Estimated by a model fitted to DFT

When a R-3m Bi(01-12)/P63/m PrBr3(11-20) stack is calculated with estimated r2SCAN+rVV10 (remark: this method failed a lab check: work of separation), the interfacial work of separation is 0.2 J/m^2.
When a Pm-3m TiRu(111)/I4/m Nb5Te4(100) stack is calculated with estimated r2SCAN+rVV10, the interfacial work of separation is 2.39 J/m^2.
We ran estimated r2SCAN+rVV10 on an I4/mmm Ca4Bi2O(001)/P-6m2 GaSe(0001) stack and found that its interfacial work of separation is 0.35 J/m^2.
When a Ta(110)/baddeleyite-structured ZrO2(111) stack is calculated with estimated r2SCAN+rVV10 (remark: this method failed a lab check: a work of adhesion's change between two substrates), the interfacial work of separation is 2.31 J/m^2.
We ran estimated r2SCAN+rVV10 on a Fd-3m MgAl2O4(110)/P213 ZrOS(110) stack and found that its interfacial work of separation is 1.9 J/m^2.
When a Fm-3m Al(110)/Fm-3m Cs2PtCl6(110) stack is calculated with estimated r2SCAN+rVV10 (remark: this method failed a lab check: work of separation), the interfacial work of separation is 0.46 J/m^2.
We ran estimated r2SCAN+rVV10 on a Pnma PtSi(101)/R-3m KErTe2(10-14) stack (remark: this method failed a lab check: work of separation) and found that its interfacial work of separation is 1.03 J/m^2.
When a Pnma HfSi(001)/Pnma ThS2(001) stack is calculated with estimated r2SCAN+rVV10 (remark: this method failed a lab check: work of separation), the interfacial work of separation is 1.33 J/m^2.
When P4/mmm FePt(101) on R-3m Bi2Te3(0001) is calculated with estimated r2SCAN+rVV10 (remark: this method failed a lab check: work of separation), the interfacial work of separation is 1.05 J/m^2.
When Fm-3m LaH2(111) on P63/mmc RhTe(10-11) is calculated with estimated r2SCAN+rVV10, the interfacial work of separation is 2.08 J/m^2.
We ran estimated r2SCAN+rVV10 on F-43m GaAs(110) on R-3m Ba3As2O8(0001) and found that its interfacial work of separation is 0.33 J/m^2.
When I4/mcm Co2B(110) on I222 Ag2BaSnSe4(010) is calculated with estimated r2SCAN+rVV10 (remark: this method failed a lab check: work of separation), the interfacial work of separation is 2.24 J/m^2.
We ran estimated r2SCAN+rVV10 on Cmcm ZrSi2(010) on R-3m Ba2NF(10-14) (remark: this method failed a lab check: work of separation) and found that its interfacial work of separation is 1.9 J/m^2.
We ran estimated r2SCAN+rVV10 on a P63/mmc Ti(0001)/Fm-3m HoTe(100) stack and found that its interfacial work of separation is 2.14 J/m^2.
We ran estimated r2SCAN+rVV10 on an I4/mcm W2B(001)/Pmc21 AlInN2(100) [wurtzite (11-20)] stack (remark: this method failed a lab check: work of separation) and found that its interfacial work of separation is 3.74 J/m^2.
When I4/mmm TiAl3(112) on Pmmn RuB2(110) is calculated with estimated r2SCAN+rVV10, the interfacial work of separation is 3.69 J/m^2.
We ran estimated r2SCAN+rVV10 on a Fddd TiSi2(001)/Pnnm CaBr2(110) stack (remark: this method failed a lab check: work of separation) and found that its interfacial work of separation is 0.43 J/m^2.
When an Im-3m Nb(111)/P63/mcm Hf5Si3(0001) stack is calculated with estimated r2SCAN+rVV10, the interfacial work of separation is 4.87 J/m^2.
When I-43d Cu15Si4(110) on F-43m ErAuSn(110) is calculated with estimated r2SCAN+rVV10 (remark: this method failed a lab check: work of separation), the interfacial work of separation is 2.59 J/m^2.
We ran estimated r2SCAN+rVV10 on a Pnma Ca3SiO(100)/P-43m Cu3NbS4(110) stack and found that its interfacial work of separation is 1.45 J/m^2.
When P63/mmc Ti2AlN(0001) on P-3m1 SrMg2N2(0001) is calculated with estimated r2SCAN+rVV10 (remark: this method failed a lab check: work of separation), the interfacial work of separation is 1.25 J/m^2.
We ran estimated r2SCAN+rVV10 on a Pm-3m CuAu3(100)/R-3m Sr2NI(0001) stack (remark: this method failed a lab check: work of separation) and found that its interfacial work of separation is 0.8 J/m^2.
When a Cmc21 WP2(111)/I4/mcm Ta2Ni(110) stack is calculated with estimated r2SCAN+rVV10, the interfacial work of separation is 4.49 J/m^2.
We ran estimated r2SCAN+rVV10 on Pm-3m Ti3InN(111) on R3m ZrCl2(0001) (remark: this method failed a lab check: work of separation) and found that its interfacial work of separation is 0.31 J/m^2.